Estimates, from a fitted model

# ML-estimated energy gap [electron volts]; ML-estimated bulk modulus K [GPa]; ML-estimated fusion temperature [K]
CsBaPSe4 [#62]: 2.80 17 1100
Zn0.4Mg0.6O: 5.32 160 2200
TlCrS0.1Se1.9: 0.53 51 1200
Ca2MgP2: 2.07 53 1600
Te0.6Se0.4SbI: 1.34 21 690
RbYHgSe3: 2.44 31 1200
Sr3Co0.7Ir1.3O6: 0.61 130 1700
Cu3LiGe2O6: 2.52 90 1200
PbSe0.2S0.8: 0.36 53 1300
Rb2Gd4Cu3.76Ag0.24S9 [#12]: 1.94 54 1400
Ba0.08Ca1.92Ta2O6F: 3.39 150 1800
Y4P2MoO14: 3.62 130 1800
InFe3Bi2Se4Cl7: 1.51 28 850
Mn0.04TePb0.96: 0.35 41 1200
KPb0.73Ge0.27I3: 1.71 13 680
FeCu2GeTe4: 0.80 52 900
BaWMo2O9 [#4]: 1.98 62 1300
Zn0.11Ga0.8Sb0.89Se0.2: 0.80 56 980
FeZrN2: 1.04 200 2200
Rb4Ti3B6O17: 3.53 70 1300
Cu0.94Mn0.06O: 1.42 130 1300
Sr4Sb4Te3As2Se10: 0.91 33 970
SrCaGeS4: 3.28 41 1400
AsSe2: 1.66 17 630
ZnSnSbP: 0.83 61 930
C0.3N0.7: 3.89 12 380
PdCl3 [#193]: 1.57 19 470
CaNaOCl: 6.38 52 1500
RbSmTa2O7 [#123]: 3.87 90 1900
Ba0.9Sr0.1Sc2O4: 5.14 130 2200
LiSb(PS3)2: 2.42 21 770
SrReH9: 3.73 26 670